| Compound | Method | γ_int [J/m²] |
|---|---|---|
| AlGaN₂ (0001)–V₂B₃ interface | ML-r2SCAN | 2.13 |
| c-BN (001)–Nb₂AlC interface | ML-r2SCAN | 2.81 |
| BAs (001)–Ta₃B₄ interface | ML-r2SCAN | 1.97 |
| LaSi on InGaAs2(001) | ML-r2SCAN | -0.88 |
| CdSe (0001)–MoRh₃ interface | ML-r2SCAN | 1.12 |
| β-Ga₂O₃ (100)–Pd₂Ga interface | ML-r2SCAN | 1.72 |
| GaN (0001)–NiP interface | ML-r2SCAN | 1.48 |
| RuGa on InGaP2(110) | ML-r2SCAN | 0.58 |
| Ge (100)–ScP interface | ML-r2SCAN | 0.95 |
| IrSn2 on diamond(001) | ML-r2SCAN | 4.53 |
| In₂AsP (001)–MnSi interface | ML-r2SCAN | 1.93 |
| Mg2Au on AlN(000-1) | ML-r2SCAN | 1.58 |